Estimates, from a fitted model

Columns: ML-estimated electrical resistivity [μΩ·cm]; ML-estimated bulk modulus B [GPa]; ML-estimated melting point [kelvin]
LaHfTaP₄Ir, 150, 140, 2079
TiEuSe₃, 390, 54, 1418
InCo2C, 47, 190, 1373
NdPtGe4, 67, 110, 1325
SmCd3, 28, 59, 1162
Cu₂ScGe₂, 23, 110, 1336
Pd₃Sn₀.₄Ge₀.₆, 53, 170, 1465
Lu₃Al₆B₂C₈Os₉, 90, 240, 2179
Ni₂PtB₂N, 67, 220, 1281
CeAl0.31Si1.69 (I41/amd), 80, 80, 1729
Au₆₆Ca, 3.4, 170, 1334
BaRuSe3, 519, 58, 1358
CoB₂, 37, 260, 1745
Ce33Fe13Si18C34, 130, 110, 1764